Compound & Space group & Theory & Result \\
\hline
orthorhombic SrCuIn$_{4}$ & #63 & ML-r2SCAN meta-GGA & intensity reflection coefficient at 450 nm 70 % \\
trigonal BaCd$_{2}$Sb$_{2}$ & #164 & ML-r²SCAN+rVV10 & specific heat at constant volume at 298 K 0.20 kJ/(kg K) \\
orthorhombic Ca$_{2}$Ni$_{3}$B$_{5}$ & #72 & ML-r2SCAN meta-GGA & elastic tensor component C$_{33}$ 268 GPa \\
rhombohedral niobium hemicarbide (Nb$_{2}$C) & #148 & ML-r2SCAN meta-GGA & mean vibrational frequency 332 1/cm \\